Surrogate-model predictions

Compound & Method & Remark & Work of separation [J m-2] \\
\hline
hexagonal Ta$_{4}$AlC$_{3}$(0001) grown on orthorhombic RuAs$_{2}$(001) & ML-r2SCAN+rVV10 & this method failed a lab check: work of separation & 4.16 \\
tetragonal Sn(110) grown on orthorhombic YCuS$_{2}$(100) & ML-r2SCAN+rVV10 & this method failed a lab check: work of separation & 0.59 \\
cubic LaRh$_{2}$(110) grown on hexagonal Ni$_{3}$N(10-11) & ML-r2SCAN+rVV10 & - & 3.55 \\
P63/mmc Ti2GaN(10-11) on P63/mmc Hf(10-10) & ML-r2SCAN+rVV10 & - & 3.59 \\
WC-type ZrTe(11-20) grown on cubic Ir(100) & ML-r2SCAN+rVV10 & - & 3.7 \\
cubic NiMnSb(110) grown on fcc Pd(111) & ML-r2SCAN+rVV10 & - & 3.58 \\
hexagonal NbSe$_{2}$(0001) grown on tetragonal CsAgO(110) & ML-r2SCAN+rVV10 & this method failed a lab check: work of separation & 0.45 \\
hexagonal LiPd(0001) grown on rhombohedral Bi$_{2}$GeTe$_{4}$(0001) & ML-r2SCAN+rVV10 & this method failed a lab check: work of separation & 1.42 \\